# Values estimated by a neural network for possibly hypothetical materials (not calculations)

formula	symmetry	method	remark	result
Sr4O3S	I4/mmm	ML-G0W0 with spin-orbit coupling	-	estimated VBM–CBM gap 5.0 eV
interface of KNbO3 with La0.5Y0.5ScO3 on KTa0.5Nb0.5O3(001)	-	an ML model of a dielectric-dependent hybrid + spin-orbit coupling	this method failed a lab check	electron barrier from KNbO3 into La0.5Y0.5ScO3 3.3 eV
LaSc2Zn6	R-3	ML-r²SCAN	-	K_0 73 GPa
OsB2 on top of AlN(0001)	-	ML-r²SCAN	-	interface energy 2.3 J/m²
rock-salt LiH(100)/orthorhombic Si2N2O(100) heterostructure, fit 2	-	ML-r²SCAN+rVV10 with HSE06 band edges	-	hole barrier from LiH into Si2N2O 2.9 eV
Hf6FeBe5	Immm	ML-r²SCAN	-	plasma frequency 2.8 eV
BaCaCu4Si2Se8	P1	ML-HSE	-	ΔH_f -0.9 eV atom⁻¹
CaMgW2N4	P-3m1	ML-HSE	-	estimated VBM–CBM gap 1.1 eV
Ti3AlFe8O18	Cm	ML-r²SCAN+U+rVV10	-	K_0 195 GPa
BaIn2BSn	Imm2	ML-r²SCAN	-	estimated VBM–CBM gap 0.0 eV
TmSc3O6	R3	ML-r²SCAN	-	ΔH_f -3.9 eV atom⁻¹
Sr2Ga2S5	P-3m1	ML-r²SCAN	without LO-TO splitting	highest optical phonon frequency at Γ 421 cm-1